# Values estimated by a neural network for real and hypothetical materials

With ML-DFT-r2SCAN, we obtain for Gd2TaO5 (gadolinium tantalum oxide) in P63/mmc a predicted band gap Eg of 0.18 eV.

With ML-DFT-r2SCAN, we obtain for a-W77B23 (at.%) (remark: a learned potential made the glass; the modulus is about 15% above a fully relaxed glass's) a Young's modulus of 265 GPa.

Calculations on hexagonal C(0001) on SrSi6N8(010) with ML-r²SCAN+rVV10 with HSE06 band edges (remark: this method failed a lab check) yield an electron Schottky barrier of 1.86 eV.

With ML-revTPSS, we obtain for Pd2Ge (palladium germanide) in Pm-3m an E_form of -0.48 eV per atom.

Calculations on ScNiSi on top of Ge(110) with ML-r²SCAN with HSE06 band edges (remark: this method failed a lab check) yield an electron Schottky barrier of 0.43 eV.

With ML-r²SCAN+rVV10, we obtain for 2L-Cu2Se3N10 (remark: this method failed a lab check) an interlayer separation energy of 0.281 J/m².

Calculations on Ba3SrMn8Bi8 intermetallic in P63 (temperature: 300) with ML-r²SCAN+rVV10 yield a direction-averaged phonon thermal conductivity of the isotopically pure crystal at 300 K from the Boltzmann transport equation with r2SCAN of 1.10 W/mK.

With ML-DD-RSH-CAM, we obtain for a sulfur-site vacancy in CaGa4S7 (calcium gallium sulfide) in Pmn21 (remark: further charges may be stable) an acceptor ionization energy (0/−1) of 3.42 eV.

With ML-RPBE, we obtain for the (0 1 0) surface of SrNi intermetallic in Cmcm a *CH3 adsorption energy ΔE from RPBE of 0.56 eV.

Calculations on BaZnTi2N4 (barium zinc titanium nitride) in R3 with ML-DFT-r2SCAN yield an electron effective mass of 1.51 m_e.

Calculations on LiAc4PtO8 (lithium actinium platinum oxide) in Cmmm with ML-r²SCAN and HSE06 yield a total (electronic + ionic) dielectric constant of 25.1.

Calculations on non-crystalline Ge7Si42Se51 (at.%) with ML-r²SCAN with HSE06's shift (remark: a learned potential made the glass; this method failed a lab check) yield a predicted Tauc bandgap Eg of 1.85 eV.

Calculations on NaCrTe2 in P3221 (at 300 K) with ML-r²SCAN+rVV10 yield an isotopically pure κph of 2.28 W/mK.

Calculations on CuGa2 on top of 4H-SiC(0001) with ML-DFT-r2SCAN yield a specific interfacial energy of 1.38 J/m².

With ML-r²SCAN+rVV10 with HSE06 band edges, we obtain for the TiN(001)–MgWO4(010) interface an electron Schottky barrier of 0.25 eV.

Calculations on Na3As(0001) with an Ir(111) overlayer, coincidence cell 2 with ML-r²SCAN+rVV10 (remark: this method failed a lab check) yield a work of interfacial separation of 1.31 J/m².